NaGaSiAs (space group R-3m) by ML-r²SCAN+rVV10 -> enthalpy of formation -0.36 eV atom⁻¹
LaY7O12 (space group C2/c), Ca(La), in the growth that favours it most by ML-r²SCAN with HSE06 band edges (remark: further charges may be stable) -> ΔHf (EF = E_VBM + Eg/2) -0.36 eV
SrGe2P2 (space group P4_2mc), O(P), in the growth that favours it most by ML-r²SCAN with HSE06 band edges (remark: further charges may be stable) -> ΔHf (EF = E_VBM + Eg/2) 2.10 eV
Ge0.9375Si0.0625/ZnS0.3125Se0.625Te0.0625 on Si0.5Ge0.5(001) by ML-HSE06+SOC (remark: this method failed a lab check) -> VBO (Ge0.9375Si0.0625 relative to ZnS0.3125Se0.625Te0.0625) 1.44 eV
InSiAsS (space group P3m1) by ML-r²SCAN+rVV10 -> predicted band gap 1.06 eV
HfRh3 on InAs(001) by ML-r²SCAN with HSE06 band edges (remark: this method failed a lab check) -> φBn -0.30 eV
SrMg2As2 (space group Cm), (31-3) surface, from the bulk band edges by ML-r²SCAN+rVV10 -> ionization energy 4.05 eV
Zr2Ag2SnSiAs2 (space group P-4m2) by ML-DFT (r2SCAN) -> predicted band gap 0.00 eV
InGaAs (In content 31.25%)/Ge heterojunction grown on GaAs(001) by ML-HSE06+SOC (remark: this method failed a lab check) -> CBO (Ge relative to In0.3125Ga0.6875As) 0.27 eV
FeAm2C3 (space group Immm), V(C)^{×}, C-rich by ML-DFT (r2SCAN) -> formation enthalpy 1.06 eV
InAlAs (In content 37.5%)/GaSb heterojunction grown on InAs0.125P0.875(001) by ML-HSE06+SOC (remark: this method failed a lab check) -> CBO (GaSb relative to In0.375Al0.625As) 0.23 eV
film of orthorhombic CaCl2(010) on orthorhombic AlGaN2(100) [wurtzite (11-20)], lattice match 2 by ML-r²SCAN+rVV10 with HSE06 band edges -> VBO (CaCl2 relative to AlGaN2) -1.26 eV
hexagonal LaCu2(10-11)/orthorhombic CuSbS2(001) stack by ML-r²SCAN+rVV10 with HSE06 band edges (remark: this method failed a lab check) -> φBn 0.50 eV
Sr3Cr(CN)3 (space group P63/m), Sr migration by the vacancy mechanism, charge: 2, path: the easiest by ML-HSE06 on a learned potential's paths -> migration barrier 1.22 eV
GaNa(SH)2 (space group I4/m) by ML-DFT (r2SCAN) -> enthalpy of formation -0.68 eV atom⁻¹
PdTe2/1L ZrSe3 by ML-r²SCAN+rVV10 with HSE06 band edges (remark: this method failed a lab check) -> φBn 0.41 eV